# Approximate values from a learned model for possibly hypothetical materials

[ML-r2SCAN with HSE06 band edges] AlN(0001) with a MoIr overlayer (remark: this method failed a lab check): n-type SBH = 3.18 eV
[ML-r2SCAN] (Ca,Zr)O_x-inserted amorphous SiO2/HfO2 (inserted cations: 50% Ca, 50% Zr) (remark: a learned potential made the glass; this method failed a lab check; the HfO2 is largely crystalline): V_th shift = -0.494 V
[ML-r2SCAN+rVV10] C2A (Ca2Al2O5) (Fmmm), (011) slab: IP = 5.08 eV
[ML-HSE06] Ca5Sb4(001) surface (Cmce), from the bulk band edges: IP = 2.83 eV
[ML-r2SCAN] CuGa2La5 (Pbam): shear elastic modulus = 16.1 GPa
[ML-r2SCAN] BaO9Zr4(001) surface (Pmmn), from the bulk band edges: IP = 7.11 eV
[ML-r2SCAN+rVV10] C3P3SY8 (R-3m): formation energy per atom = -1.27 eV atom⁻¹
[ML-r2SCAN] Al3InNi12 (P4/mmm): predicted electronic band gap = 0.00 eV
[ML-r2SCAN with HSE06 band edges] Ca2O4Th (I4/mmm), Th-on-Ca antisite defect (Th_Ca), Δμ at the growth limit of lowest defect ΔH_f (remark: further charges may be stable): ΔH_f (E_F = E_VBM + E_g/2) = -2.19 eV
[ML-r2SCAN] N2Zr5 (C2/m): intrinsic resistivity at 300 K = 109 μΩ cm
[ML-r2SCAN+rVV10] K2Li33NaP12 (Pm-3m): conduction-band effective mass = 0.46 m₀
[ML-r2SCAN+rVV10 with HSE06 band edges] BaSe2 (C2/c), P on Se's site (remark: further charges may be stable): (0/-1) level relative to the valence band maximum = 1.22 eV